Provenance: each value below was estimated by a machine-learned model emulating the named method, and none was calculated or measured. Some random noise has been added.

For Te on the Ge sublattice placed at the a-Zr0.8Sc0.2O1.9-on-Ge(001) interface (remark: an idealized interface; a learned potential made the glass), the ML-r²SCAN interfacial dopant segregation energy is about -0.99 eV.
Turning to a single Be atom replacing Ge at the interface that Ge(110) forms with TaC (remark: an idealized interface), the ML-r²SCAN segregation energy per atom (most stable interface position minus a position inside the semiconductor) amounts to -0.67 eV.
ML-r²SCAN predicts the segregation energy for Mo at an interstitial site at an interface site in the Ti2Cu3 (relaxed from COD 1525232)/Si(001) stack (remark: an idealized interface) to be about -2.2 eV.
Modelling a-Dy2O3 on SiGe(001) with In on a host lattice site at the interface (remark: an idealized interface; a learned potential made the glass) with ML-r²SCAN, one finds that the energy of segregation (dopant at the optimal interface site minus dopant in the semiconductor) is 0.1 eV.
For a substitutional N atom located at the Si(111)/NbO boundary (remark: an idealized interface), we find the ML-r²SCAN dopant segregation energy (best interface site relative to the semiconductor interior, negative if the interface is preferred) to be -2.37 eV.
With exchange and correlation described by ML-r²SCAN, the interface segregation energy (referenced to the dopant inside the semiconductor, negative if the best interface site attracts it) for Se occupying one Si site at the junction of Pt (fcc) and Si(110) (remark: an idealized interface) is about -1.95 eV.
Evaluating the dopant segregation energy (best interface site relative to the semiconductor interior, negative if the interface is preferred) for an interstitial Sc atom in the interfacial region of Co (hcp)/Ge(110) (remark: an idealized interface) with ML-r²SCAN gives -3.79 eV.
For one P atom in place of a host Si atom at the interface of Si(110) with an overlayer of FeB4 (relaxed from COD 1512396) (remark: an idealized interface), the ML-r²SCAN interface segregation energy (referenced to the dopant inside the semiconductor, negative if the best interface site attracts it) is about -1.23 eV.
Property: interface segregation energy (referenced to the dopant inside the semiconductor, negative if the best interface site attracts it); system: one Mg atom in place of a host Si atom located at the Si(111)/Zr5Ge3 boundary (remark: an idealized interface); ML-r²SCAN value: -2.5 eV.
The dopant segregation energy (best interface site relative to the semiconductor interior, negative if the interface is preferred) obtained with ML-r²SCAN for an extra B atom between lattice sites at the buried interface of La (fcc)-covered Si(001) (remark: an idealized interface) is about -3.8 eV.
When N substituting for Si at the junction of a-Ta0.9Nb0.1O2.5 and Si(001) (remark: an idealized interface; a learned potential made the glass) is treated with ML-r²SCAN, the segregation energy per atom (most stable interface position minus a position inside the semiconductor) is -3.5 eV.
Note on a single Be atom replacing Si placed at the Pd-on-SiGe(001) interface (remark: an idealized interface): interfacial segregation energy with ML-r²SCAN is about -1.7 eV.
With ML-r²SCAN, the segregation energy for the Co interstitial at the junction of a-Ba0.8La0.2O1.1 and Si(001) (remark: an idealized interface; a learned potential made the glass) is -1.14 eV.
For the interfacial dopant segregation energy for the Co interstitial in the interfacial region of Li/Si(001) (remark: an idealized interface), the ML-r²SCAN value is about -1.1 eV.
The ML-r²SCAN prediction for the interfacial segregation energy (energy at the preferred interface site, taking the semiconductor interior as zero) of Zn on a host lattice site located at the Si(001)/NiGe boundary (remark: an idealized interface) is -1.52 eV.
According to ML-r²SCAN, the interfacial dopant segregation energy for the Pt_i defect at the boundary between Si(111) and a film of Ti2In5 (remark: an idealized interface) equals about -1.89 eV.
At the ML-r²SCAN level, the segregation energy per dopant atom for Ge at a site normally held by Si where VGe2 (CrSi2 type) meets Si(110) (remark: an idealized interface) is 0.15 eV.
